Estimates for ideal, clean interfaces

estimated r²SCAN+rVV10 gives a film of YH₂(111) on VP(101̄0) an ideal work of separation (W_sep) of 1.79 J m⁻².
estimated r²SCAN+rVV10 predicts that Fm-3m Pt(100) on F-43m AlP(110) (remark: this method failed a lab check: work of separation) has an ideal work of separation (W_sep) of 4 J m⁻².
estimated r²SCAN+rVV10 predicts that P4/nmm InBi(001) on R-3c InBO3(10-14) (remark: this method failed a lab check: work of separation) has an ideal work of separation (W_sep) of 0.42 J m⁻².
estimated r²SCAN+rVV10 predicts that a film of RuAl(100) on KO(010) (remark: this method failed a lab check: work of separation) has an ideal work of separation (W_sep) of 1.43 J m⁻².
estimated r²SCAN+rVV10 gives a film of Hf₃Si₂(100) on ZnP₂(001) (remark: this method failed a lab check: work of separation) an ideal work of separation (W_sep) of 2.56 J m⁻².
estimated r²SCAN+rVV10 gives a film of YSe(100) on CaZn₂As₂(101̄1) (remark: this method failed a lab check: work of separation) an ideal work of separation (W_sep) of 0.81 J m⁻².
estimated r²SCAN+rVV10 predicts that P-3m1 CaMg2As2(0001) on P42/mnm GeO2(101) has an ideal work of separation (W_sep) of 1.05 J m⁻².
estimated r²SCAN+rVV10 predicts that LiYF₄(101) with a Ca(111) overlayer (remark: this method failed a lab check: a work of adhesion's change between two substrates) has a separation work of 0.61 J m⁻².
estimated r²SCAN+rVV10 predicts that a film of Re(0001) on BaCu₂Se₂(001) (remark: this method failed a lab check: work of separation) has an ideal work of separation (W_sep) of 2.61 J m⁻².
estimated r²SCAN+rVV10 gives a film of Pt₂Si(101) on Mo(110) an ideal work of separation (W_sep) of 3.88 J m⁻².
estimated r²SCAN+rVV10 predicts that a film of monoclinic HfO₂(111̄) on Tm₂O₂S(0001) has an ideal work of separation (W_sep) of 1.54 J m⁻².
estimated r²SCAN+rVV10 gives a film of PdGa(100) on Zr₉S₂(001) an ideal work of separation (W_sep) of 3.23 J m⁻².
estimated r²SCAN+rVV10 predicts that a film of Ni₃C(011̄2) on TaSi₂(101̄1) has an ideal work of separation (W_sep) of 4.39 J m⁻².
estimated r²SCAN+rVV10 predicts that a film of MgAu(111) on Ti₂O(0001) has an ideal work of separation (W_sep) of 3.2 J m⁻².
estimated r²SCAN+rVV10 gives a film of Ag(110) on BaTe₃(100) (remark: this method failed a lab check: work of separation) an ideal work of separation (W_sep) of 1.35 J m⁻².
estimated r²SCAN+rVV10 gives AgMg(110) on NiSi(210) (MnP structure) (remark: this method has passed no lab check, and failed one on pairs that react) a separation work of 2.43 J m⁻².